Estimates, from a fitted model

# ML-estimated Debye characteristic temperature [K]; ML-estimated highest zone-center phonon frequency [cm⁻¹]
ZrNiSi₂ | 523, 410
Ba₃.₃₃Dy₀.₆₇Ga₃ | 168, 150
F2 | 157, 1100
P6₃/mmc HoOs₂ | 271, 260
SrV₂ | 217, 280
Sr9Er38 | 155, 120
Cr₄Si₃ | 655, 480
GaW₅ | 342, 260